- BeGa2SiN4 (Pna21, #33): ML-r²SCAN electron effective mass 0.32 m0
- GdAsS (Pnma, #62): ML-HSE06 with spin-orbit coupling where it matters electron effective mass 0.242 m0
- Ca4Nb2O9 (P21/c, #14): ML-r²SCAN electron effective mass 1.58 m0
- Na6Co5Tc4Pb3O34 (Cc, #9): ML-r2SCAN+U electron effective mass 11.9 m0